Properties predicted by machine learning for materials that may not exist (not simulated directly):

With ML-r2SCAN, we obtain for the (010) Ba3TaTlZn11O18 surface (P1, #1) a surface formation energy of 0.91 J m⁻².

Calculations on the calcium titanate/lanthanum gallate interface, coherently strained to (001)-oriented LaScO3 with an ML model of a dielectric-dependent hybrid + SOC (remark: this method failed a lab check) yield a VBM of CaTiO3 relative to LaGaO3 of 0.24 eV.

With ML-r2SCAN, we obtain for Rb2Na2OsO6 (C2/m, #12) an E_form of -1.51 eV atom⁻¹.

With ML-r²SCAN+U, we obtain for CsPbMoF6 (Imma, #74) a hole mass of 5.4 m_e.

Calculations on amorphous As24Ge30Sb15Se31 with ML-r²SCAN+rVV10 (remark: a learned potential made the glass) yield an energy of formation of -0.01 eV atom⁻¹.

With ML-r2SCAN, we obtain for KLiMoO4·H2O (Pbca, #61) (300 K) a κL (isotopically pure) of 1.04 W/(m·K).

With ML-r2SCAN, we obtain for the (112) MgHf2Pd3 surface (P4/mmm, #123) a work function Φ of 3.89 eV.

With ML-r²SCAN+rVV10, we obtain for orthorhombic copper monotelluride (001)/cubic germanium (110), lattice match 2 (remark: this method failed a lab check) a work of separation per unit area of 0.41 J m⁻².

Calculations on Ga on S's site in HgZn2S3 (Cc) with ML-HSE06 (remark: further charges may be stable) yield a (0/-1) acceptor level above the valence band of 1.71 eV.

With an ML model of the study of a defect (r²SCAN+rVV10, against HSE06's band edges), we obtain for F at an interstitial site in AlS (aluminium monosulfide) (R3m, #160) (remark: further charges may be stable) a ΔHf of the defect at EF = E_VBM + Eg/2 in its most favorable growth limit of 0.95 eV.

With an ML model of a learned potential, we obtain for amorphous As20Te80 a mass density ρm of 5.68 g cm⁻³.

With ML-r²SCAN+rVV10 with HSE06 band edges, we obtain for R3m InGaZnO4(11-20) on P42/mbc SeO2(100) a VBM of InGaZnO4 relative to SeO2 of 2.23 eV.

With ML-r2SCAN, we obtain for the tantalum carbide/InGaAs2 (110) interface an interface energy of 1.25 J m⁻².

Calculations on the (10-1) face of Mn2O3(OH) (Pm, #6) with ML-r2SCAN yield an IP of 5.58 eV.

With an ML model of a dielectric-dependent hybrid + SOC, we obtain for the SrHf0.5Ti0.5O3/strontium zirconate interface, coherently strained to (001)-oriented Ca0.5Pb0.5Hf0.25Sn0.75O3 (remark: this method failed a lab check) a VBM of SrHf0.5Ti0.5O3 relative to SrZrO3 of 0.36 eV.

With ML-r²SCAN+rVV10, we obtain for amorphous Hf0.54Zr0.46O1.357N0.429 (remark: a learned potential made the glass) a material density of 7.87 g cm⁻³.

With ML-r2SCAN, we obtain for GeAs2O5 (Pbcn, #60) an electron band mass of 0.59 m_e.

Calculations on Be2GeS4 (I-42m, #121) with ML-r2SCAN yield an isotopically pure average lattice thermal conductivity at 300 K (r2SCAN, BTE) of 24.1 W/(m·K).

With ML-r²SCAN+rVV10, we obtain for C3H3N3Se3 (P-1, #2) an electron band mass of 1.63 m_e.

With ML-r²SCAN with HSE06's shift, we obtain for amorphous Sc0.92Zr0.08O1.384N0.104 (remark: a learned potential made the glass; this method failed a lab check) an estimated optical band gap Eg from the Tauc plot of 4.30 eV.

With ML-r2SCAN, we obtain for BeCN2 (I-4c2, #120) an electron band mass of 0.78 m_e.

With ML-r2SCAN, we obtain for the Hf5Ga3/c-BN (001) interface an interface energy of 3.00 J m⁻².

With ML-r2SCAN, we obtain for a dilute Y solute in Ni (Fm-3m) an impurity solution energy relative to its pure element of 0.74 eV.

Calculations on YZr2CoO7 (C2/c) with ML-r2SCAN yield a bulk modulus B of 176 GPa.